Estimated by a model fitted to DFT

4H-SiC, complex of the Pt-on-Si substitution and the Ga_C substitutional defect at nearest-neighbour separation by estimated HSE06 -> reaction energy gain for Ga_C(+1) + Pt_Si(+1) → Ga_C–Pt_Si(+2) 1.45 eV
polar orthorhombic HfO2, interstitial N atom and a vacancy left by a missing O atom side by side by ML-predicted HSE06 (remark: shallow levels aren't counted) -> +5/+4 charge-state transition energy above the VBM 1.1 eV